crystal & method & remark & electron barrier [eV] \\
\hline
Ta2B on ZnO(0001) & ML-r2SCAN with HSE06 band edges & this method failed a lab check & -0.67 \\
4H-SiC (0001) covered by PtSi & ML-r2SCAN with HSE06 band edges & this method failed a lab check & 1.83 \\
PdSb2 on AlGaN2(0001) & ML-r2SCAN with HSE06 band edges & this method failed a lab check & 1.54 \\
β-Ga$_{2}$O$_{3}$ ($\bar{2}$01) covered by Ir$_{2}$P & ML-r2SCAN with HSE06 band edges & this method failed a lab check & 0.54 \\
Si (111) covered by ZrRu, with segregated Er & ML-r2SCAN with HSE06 band edges & this method failed a lab check; 4f levels left out & 0.29 \\
ZnS (001) covered by Ag$_{3}$Sn & ML-r2SCAN with HSE06 band edges & this method failed a lab check & 1.66 \\
c-BN (110) covered by Ni$_{2}$B & ML-r2SCAN with HSE06 band edges & this method failed a lab check & 2.80 \\
4H-SiC (000$\bar{1}$) covered by Li & ML-r2SCAN with HSE06 band edges & this method failed a lab check & 2.36 \\
GaN (0001) covered by Ti$_{2}$Ga$_{3}$ & ML-r2SCAN with HSE06 band edges & this method failed a lab check & 0.45 \\
AlN (10$\bar{1}$0) covered by PdSn$_{4}$ & ML-r2SCAN with HSE06 band edges & this method failed a lab check & 2.64 \\
ScRh on AlN(0001) & ML-r2SCAN with HSE06 band edges & this method failed a lab check & 2.55 \\
MgIr2 on ZnS(001) & ML-r2SCAN with HSE06 band edges & this method failed a lab check & 1.13 \\
ScSn2 on AlGaN2(000-1) & ML-r2SCAN with HSE06 band edges & this method failed a lab check & 1.53 \\
4H-SiC (0001) covered by Sc$_{2}$Pt & ML-r2SCAN with HSE06 band edges & this method failed a lab check & 1.14 \\
β-Ga$_{2}$O$_{3}$ (001) covered by MgAu & ML-r2SCAN with HSE06 band edges & this method failed a lab check & 0.05 \\
AlGaN$_{2}$ (000$\bar{1}$) covered by YRh & ML-r2SCAN with HSE06 band edges & this method failed a lab check & 1.94 \\
ZnO (0001) covered by ErAs & ML-r2SCAN with HSE06 band edges & this method failed a lab check; 4f levels left out & -0.68 \\
Si (100) covered by Nb$_{3}$In, with segregated Te & ML-r2SCAN with HSE06 band edges & this method failed a lab check & 0.30 \\
Ge (111) covered by IrSn & ML-r2SCAN with HSE06 band edges & this method failed a lab check & 0.70 \\
Si (100) covered by Y$_{3}$Au$_{2}$ & ML-r2SCAN with HSE06 band edges & this method failed a lab check & 0.13 \\
AlGaN$_{2}$ (000$\bar{1}$) covered by MgGa$_{2}$ & ML-r2SCAN with HSE06 band edges & this method failed a lab check & 1.27 \\
Ti3SiC2 on CdZnTe2(110) & ML-r2SCAN with HSE06 band edges & this method failed a lab check & 0.43 \\
O-terminated diamond (100) covered by CaPb$_{3}$ & ML-r2SCAN with HSE06 band edges & this method failed a lab check & 3.93 \\
4H-SiC (000$\bar{1}$) covered by V$_{3}$Sb & ML-r2SCAN with HSE06 band edges & this method failed a lab check & 1.41 \\
diamond (111) covered by ScAg & ML-r2SCAN with HSE06 band edges & this method failed a lab check & 4.12 \\
InP (100) covered by LaH$_{2}$ & ML-r2SCAN with HSE06 band edges & this method failed a lab check & -0.03 \\
Ge (111) covered by ZrW$_{2}$ & ML-r2SCAN with HSE06 band edges & this method failed a lab check & 0.46 \\
AlN (0001) covered by PdBi$_{2}$ & ML-r2SCAN with HSE06 band edges & this method failed a lab check & 2.36 \\
GaN (10$\bar{1}$0) covered by PtTe & ML-r2SCAN with HSE06 band edges & this method failed a lab check & 1.43 \\
Sb on c-BN(110) & ML-r2SCAN with HSE06 band edges & this method failed a lab check & 2.37 \\
FeGe on AlAs(110) & ML-r2SCAN with HSE06 band edges & this method failed a lab check & 0.78 \\
CdS (0001) covered by Ta$_{2}$AlC & ML-r2SCAN with HSE06 band edges & this method failed a lab check & -0.22 \\